At the ML-RPBE level, MgAu2Zn4 (10-11) [R-3m] shows a H adsorption energy (RPBE) of 0.24 eV.
According to ML-DFT-r2SCAN, ScCrB4 (211) [Pbam] has an O adsorption energy (r2SCAN) of -2.43 eV.
According to an ML model of the study of adsorption in HSE06 (starting from r2SCAN's structures), TiGa7Fe32Cu2Pd26 (001) [I-42m] has an Ead of H using HSE06 of -0.31 eV.
According to ML-DFT-r2SCAN, ordered HfSn0.5Ge0.5O4 (110) [I-42m] has a F adsorption energy (r2SCAN) of 0.45 eV.
At the ML-DFT-r2SCAN level, the (100) surface of ScFeBC [P4/nmm] shows a r2SCAN Ead(CO) of -2.13 eV.
According to ML-RPBE, Zr3TaC2N2 (11-20) [R-3m] has a RPBE Ead(CO) of -1.16 eV.
At the ML model of the study of adsorption in HSE06 (starting from r2SCAN+rVV10's structures) level, PbZr2TiO8 (100) [P2] shows a HSE06 adsorption energy of CO of -0.71 eV.
At the ML model of the study of adsorption in HSE06 (starting from r2SCAN's structures) level, Mn2CuAlC (101) [P4/mmm] shows an Ead of H using HSE06 of -0.58 eV.